Machine-learning estimates, not calculations

{"compound": "Pm-3m HfIr3(110) on Pnnm Pd2B(101)", "method": "ML-predicted r2SCAN+rVV10", "work of separation [J/m²]": 4.64}
{"compound": "P6/mmm VB2(10-11) on Pmmn Ag3Sn(100)", "method": "ML-predicted r2SCAN+rVV10", "work of separation [J/m²]": 1.78}
{"compound": "ScTaO4 (110) (P2/c) with a HfC (100) (Fm-3m) overlayer", "method": "ML-predicted r2SCAN+rVV10", "remark": "this method failed a lab check: work of separation", "work of separation [J/m²]": 1.41}
{"compound": "SiSe2 (110) (Ibam) with a NiSi2 (111) (Fm-3m) overlayer", "method": "ML-predicted r2SCAN+rVV10", "remark": "this method failed a lab check: work of separation", "work of separation [J/m²]": 0.26}
{"compound": "NiAl (110) coating on PbO (001)", "method": "ML-predicted r2SCAN+rVV10", "remark": "this method failed a lab check: a work of adhesion's change between two substrates", "work of separation [J/m²]": 0.56}
{"compound": "PbS (100) (Fm-3m) with a TbMg (110) (Pm-3m) overlayer", "method": "ML-predicted r2SCAN+rVV10", "remark": "this method failed a lab check: work of separation", "work of separation [J/m²]": 1.96}
{"compound": "InGaAs2 (112) (P-4m2) [zincblende (110)] with a Ta2Ni (211) (I4/mcm) overlayer", "method": "ML-predicted r2SCAN+rVV10", "remark": "this method failed a lab check: work of separation", "work of separation [J/m²]": 2.71}
{"compound": "P63/mmc ScTe(10-11) on F-43m BAs(110)", "method": "ML-predicted r2SCAN+rVV10", "remark": "this method failed a lab check: work of separation", "work of separation [J/m²]": 1.51}
{"compound": "P-3m1 MgAl2C2(0001) on I4/mmm Na2HgO2(001)", "method": "ML-predicted r2SCAN+rVV10", "work of separation [J/m²]": 0.62}
{"compound": "VB2 (10-12) (P6/mmm) with a Cr5B3 (112) (I4/mcm) overlayer", "method": "ML-predicted r2SCAN+rVV10", "work of separation [J/m²]": 5.23}
{"compound": "ThNi2 (0001) (P6/mmm) with a Ti2AlN (0001) (P63/mmc) overlayer", "method": "ML-predicted r2SCAN+rVV10", "work of separation [J/m²]": 5.03}
{"compound": "In (101) (I4/mmm) with a CoPt (101) (P4/mmm) overlayer", "method": "ML-predicted r2SCAN+rVV10", "work of separation [J/m²]": 2.28}
{"compound": "AgLaOS (102) (P4/nmm) with an AlAs (100) (F-43m) overlayer", "method": "ML-predicted r2SCAN+rVV10", "work of separation [J/m²]": 1.48}
{"compound": "TmMg (100) (Pm-3m) with an AuZn (110) (Pm-3m) overlayer", "method": "ML-predicted r2SCAN+rVV10", "work of separation [J/m²]": 3.08}
{"compound": "ZrO2 (001) (P42/nmc) with a BaTiO3 (100) (Amm2) overlayer", "method": "ML-predicted r2SCAN+rVV10", "work of separation [J/m²]": 1.72}
{"compound": "Ca3VN3 (100) (Cmcm) with a Pt (111) (Fm-3m) overlayer", "method": "ML-predicted r2SCAN+rVV10", "remark": "this method failed a lab check: work of separation", "work of separation [J/m²]": 2.11}